# A fitted model's guesses (not simulated directly)

crystal	space group	case	theory	remark	result
glassy 75.8SiO$_2$-20.5Y$_2$O$_3$-3.7B$_2$O$_3$ (mol%)	-	-	ML-r²SCAN	a learned potential made the glass	total dielectric constant (electronic + ionic) 8
Al$_{0.875}$Ga$_{0.125}$As$_{0.6875}$P$_{0.3125}$/MgS heterojunction, strained to GaAs (110)	-	-	ML-HSE06+SOC	this method failed a lab check	conduction band offset of the second layer with respect to the first layer 0.3 eV
IrO$_2$(110)/NdCuS$_2$(110)	-	-	ML-r²SCAN+rVV10 with HSE06 band edges	this method failed a lab check; 4f levels left out	electron Schottky barrier 1.4 eV
Zn2SiO4	I-42d	As on Si's site	an ML model of the study of a defect (r²SCAN, against HSE06's band edges)	further charges may be stable	ΔH$_f$ of the defect at E$_F$ = E$_{VBM}$ + E$_g$/2 in its most favorable growth limit 0.0 eV
Se$_8$H$_{10}$Cu$_2$F$_4$N$_4$O$_2$	P2$_1$/c	-	ML-r²SCAN+rVV10	-	electron band mass 2.3 m_e
MgAl$_2$Te$_4$ (110) surface	I-4	-	ML-r²SCAN+rVV10	-	E$_{surf}$ 0.6 J/m²
Nd2TaNbO8	P-1	at 300 K	ML-r²SCAN	-	k$_L$ (no isotope scattering) 2.8 W/(m K)
glassy 39.9Al$_2$O$_3$-43.4GeO$_2$-16.8SiO$_2$ (mol%)	-	-	ML-r²SCAN with HSE06's shift	a learned potential made the glass; this method failed a lab check	estimated Tauc gap energy E$_T$ 4.8 eV
WSi$_2$N$_4$ monolayer supported on Ru(10-11)	-	-	ML-r²SCAN+rVV10 with HSE06 band edges	this method failed a lab check	electron Schottky barrier 0.6 eV
Zr$_2$Zn	I4/mmm	-	ML-r²SCAN	without LO-TO splitting	maximum zone-center phonon frequency (no LO-TO splitting) 191 cm^-1
Ra2NaSi4Ir3Rh3	P-4m2	-	ML-r²SCAN	-	Drude plasma frequency 3.4 eV
SrHfMg$_3$SiC$_3$O$_{14}$	P2$_1$/m	-	ML-r²SCAN	-	hole effective mass 8 m_e
Ni2AlZr2N5	C2/m	-	ML-DD-RSH-CAM with spin-orbit coupling	-	estimated electronic band gap 1.6 eV
AlNbO4	C2/m	Nb on Al's site, in the growth that favours it most	ML-r²SCAN with HSE06 band edges	further charges may be stable	formation energy ΔE$_f$ with the Fermi level at the center of the bandgap -1.4 eV
glassy 27.4Al$_2$O$_3$-25.5SiO$_2$-25.5MgO-21.7HfO$_2$ (mol%)	-	-	ML-r²SCAN	a learned potential made the glass	total dielectric constant (electronic + ionic) 9
glassy 55SrO-45HfO$_2$ (mol%)	-	-	ML-r²SCAN+rVV10	a learned potential made the glass	Young's modulus 79 GPa
Ba$_3$HfTi$_2$N$_6$	C2/m	point defect V$_{N}$, in the growth that favours it most	ML-r²SCAN with HSE06 band edges	further charges may be stable	formation energy ΔE$_f$ with the Fermi level at the center of the bandgap -0.7 eV
SiC(110) [F-43m] on a Nb$_2$Se(001) substrate	-	-	ML-r²SCAN+rVV10	this method failed a lab check	work of separation 1.7 J/m²
trinickel silicide	I4/mcm	-	ML-r²SCAN	-	estimated electronic band gap 0.0 eV
KNbO3/CaZrO3 on LaScO3(001)	-	-	an ML model of a dielectric-dependent hybrid+SOC	this method failed a lab check	conduction band offset of the second layer with respect to the first layer 2.7 eV
h-BN monolayer supported on VSe$_2$	-	-	ML-r²SCAN+rVV10 with HSE06 band edges	this method failed a lab check	electron Schottky barrier 3.9 eV
LaCl$_2$Ge$_2$	I4/mmm	point defect V$_{Cl}^{0}$, Cl-rich	ML-r²SCAN	-	energy of formation 3.1 eV
MgSi$_5$C$_3$N$_9$	Cm	-	ML-r²SCAN	-	ε(0) 6.3
RhAsS	Pbca	-	ML-r²SCAN	-	ΔH$_f$ -0.7 eV/atom
Ni2CeCdS5	Cmc21	-	ML-r²SCAN+rVV10	-	hole effective mass 1.8 m_e
P63/mmc C(0001) on R3m InSe(0001)	-	-	ML-r²SCAN+rVV10 with HSE06 band edges	this method failed a lab check	electron Schottky barrier 0.0 eV
LaCo$_3$Ga$_4$ (001) surface	P4/mmm	-	ML-r²SCAN	-	work function φ 2.4 eV
La2WO6	P212121	(010) surface, from the bulk band edges	ML-HSE06	-	ionization potential 7.1 eV
BaRh$_2$In$_2$	P4/nmm	-	ML-r²SCAN	-	estimated electronic band gap 0.0 eV
tri-α-PbO2-type zinc tantalate	-	zinc vacancy hopping, ion charge: 2, path: the easiest	ML-r²SCAN on a learned potential's paths	-	diffusion energy barrier 1.2 eV
BaSrSb	P4/nmm	-	ML-r²SCAN+rVV10	-	estimated electronic band gap 0.0 eV
h-BN monolayer supported on Pt(111)	-	-	ML-r²SCAN+rVV10	-	work of adhesion W$_{adh}$ for rigid separation 0.5 J/m²